ML estimates for known or invented materials (not calculations).

Li₁₆O₇ in Fm3̄m was studied in ML-GW (G0W0@r2SCAN), where its predicted band gap equals 5.42 eV.
Within ML-HSE06 hybrid DFT, NiSn(PO4)2 in P21/m is found to have a predicted band gap of 4.64 eV.